Estimates, from a fitted model

ML-estimated fundamental band gap [electronvolts]
Na$_2$CoGe$_2$S$_6$ is 2.16
CsNbSO$_6$ is 3.67
AgInS$_{1.94}$Se$_{0.06}$ (No. 166) is 1.85
Bi$_3$Cl$_{0.4}$Br$_{0.6}$O$_4$ (No. 15) is 2.82
GaN$_{0.81}$P$_{0.19}$ is 2.67
Al0.5Fe0.5I3Cl6 is 1.81
CsGaSn2S6 is 2.83
Ce3CoGeS7 (P63) is 1.66